# Neural-network predictions for materials that may not exist (not simulated directly)

Sr2NiPd3As4 [P-4m2] | ML-r2SCAN | R(450 nm) 30.0 %
YMg5Au2 [Immm] | ML-r2SCAN | R(450 nm) 67.3 %
Ba₃Mg₂Zn [Cmmm] | ML-r2SCAN | R(450 nm) 57.5 %
LaMgPd₂In₄ [Amm2] | ML-r2SCAN | R(450 nm) 58.3 %
MgZr2Zn [P4mm] | ML-r2SCAN | R(450 nm) 56.7 %
LaHfTi₂Tc₂ [Imma] | ML-r2SCAN | R(450 nm) 56.6 %
Y₄Pt₂Ag [R3̄m] | ML-r2SCAN | R(450 nm) 27.7 %
Fe₃Ir₆Pt₅W₃ [P4̄3m] | ML-r2SCAN | R(450 nm) 62.5 %
La₃Tb₅BiTe₆ [I4/mmm] | ML-r²SCAN+rVV10 | R(450 nm) 23.2 %
Sr2YFe4Al3 [P-4m2] | ML-r2SCAN | R(450 nm) 50.2 %
Ta₅Ni₇Sn₉Ru₇ [P3m1] | ML-r2SCAN | R(450 nm) 50.8 %
PdAu₃Zn₄ [Pmma] | ML-r2SCAN | R(450 nm) 52.4 %